Machine-learning estimates, not calculations

According to ML-r²SCAN+rVV10, cubic GaSb(100) on orthorhombic Zn2SnO4(001) [spinel (100)] has an interface separation energy of 1.48 J/m^2.

According to ML-r²SCAN+rVV10, Fm-3m YH2(111) on Pm-3n V3Si(111) has an interface separation energy of 2.79 J/m^2.

According to ML-r²SCAN+rVV10, I4/mmm TaNi2(001) on P21/m MoTe2(001) has an interface separation energy of 1.7 J/m^2.

At the ML-r²SCAN+rVV10 level, a film of Cu3Au(111) on VN(001) (rock salt type) (remark: this method has passed no lab check, and failed one on pairs that react) shows a work of interfacial separation per unit area of 1.66 J/m^2.

At the ML-r²SCAN+rVV10 level, Fm-3m Al(110) on I4/mmm TiGa3(112) shows an interface separation energy of 1.92 J/m^2.

At the ML-r²SCAN+rVV10 level, MAX-phase Ti2AlN(0001) on cubic ZrO2(110) (remark: this method failed a lab check: work of separation) shows an interface separation energy of 2.78 J/m^2.

At the ML-r²SCAN+rVV10 level, Fm-3m NbN(100) on I41/amd CaCrO4(110) (remark: this method failed a lab check: work of separation) shows an interface separation energy of 1.36 J/m^2.

At the ML-r²SCAN+rVV10 level, orthorhombic TiGe2(111) on rhombohedral Ni3S2(10-11) shows an interface separation energy of 1.34 J/m^2.